ML estimates for known or invented materials (not first-principles results).

ML-DFT-r2SCAN predicts that amorphous SiO2/HfO2 with an oxide layer of 50% Eu and 50% Lu, at 10.9×10¹⁴ cations/cm² (remark: a learned potential made the glass; this method failed a lab check; the HfO2 is largely crystalline) has a threshold-voltage change (ΔV$_{TH}$) of -0.353 V.
ML-DFT-r2SCAN predicts that a Sc$_{5}$Si$_{3}$ contact on Si(100), with Zn segregated at the interface has an interfacial energy of 0.72 J/m2.
ML-r2SCAN+rVV10 gives amorphous W$_{0.19}$Sb$_{0.08}$Te$_{0.73}$ (remark: a learned potential made the glass) a volumetric mass density of 6.47 g/cm³.
ML-r2SCAN+U predicts that a neutral manganese monovacancy in Mn$_{3}$Fe$_{4}$V$_{6}$O$_{24}$ (space group P$\bar{1}$) (Mn-rich) has a formation energy of 4.67 eV.
ML-r2SCAN+U predicts that Nb$_{2}$Hg$_{4}$O$_{9}$ (space group P$\bar{1}$) has a shear modulus of 24.1 GPa.
ML-DFT-r2SCAN predicts that the (001) surface of Rb2TlGdCl6 (space group P21) has a valence band maximum below the vacuum level of 6.45 eV.
ML-DFT-HSE06 gives Mg on Ga's site in InGa3N4 (space group P-43m) (remark: further charges may be stable) a (0/−) CTL above the VBM of 0.13 eV.
ML-DFT-r2SCAN predicts that Sr$_{4}$Mg$_{8}$FeCo$_{3}$I$_{32}$ (space group I$\bar{4}$) (remark: without LO-TO splitting) has an ω$_{max}$(Γ) of 261 cm⁻¹.